# Values estimated by a neural network for materials that may not exist

Cmcm La3TaO7(100) on Pca21 HfO2(100) by ML-r2SCAN+rVV10 with HSE06 band edges -> conduction offset (film less substrate) 0.66 eV